At the ML-r2SCAN shifted to the HSE06 gap level, CsF6HSn (P312) shows a lowest photon energy with direct absorption coefficient α_dir ≥ 10 μm⁻¹ of 8.6 eV. According to ML-r2SCAN meta-GGA, Ba2GdV3O7 (Pmmm) has an abs(P(EF)) of 0 %. At the ML-r2SCAN meta-GGA level, SrMgPt2Ga2 intermetallic (P-3m1) shows a 12 component of the elastic stiffness tensor in Voigt notation of 93 GPa. According to ML-r2SCAN meta-GGA, the nickel carbide Ni8C (Immm) has a magnetization M of 0.41 Bohr magnetons per atom. According to ML-r2SCAN meta-GGA, the zirconium niobium nitride Zr3NbN (Pm-3m) has an imaginary part of the dielectric constant due to interband transitions at 1 eV of 38. At the ML-r2SCAN+rVV10 level, GaSe(0001) [P63/mmc] on top of ZnO(11-20) shows a shortest interfacial contact distance of 3.0 Å. At the ML-r2SCAN with HSE06's shift level, 77.3BaO·13.5La2O3·9.2B2O3 glass (remark: a learned potential made the glass; this method failed a lab check) shows a RI at 633 nm of 1.95. According to ML-r2SCAN+U, NiMn3O8 (R-3m) (at 300 K) has a frequency at which the normalised accumulated lattice thermal conductivity reaches 90% of 266 1/cm. According to ML-r2SCAN meta-GGA, the chromium telluride CrTe5 (Cmcm) has a magnetization M of 0.00 Bohr magnetons per atom. According to ML-r2SCAN+rVV10 with HSE06 band edges, Mo3Te4(10-11)/Ba2PbO4(001) (remark: this method failed a lab check) has a p-type Schottky barrier of 1.7 eV. At the ML-r2SCAN meta-GGA level, the scandium gold oxide ScAuO2 (Immm) (at 300 K) shows a thermal diffusivity of the lattice of 7 mm²/s. At the ML-HSE06 hybrid DFT level, Sr(AsF6)2 (P1) shows a linear birefringence of 0.01.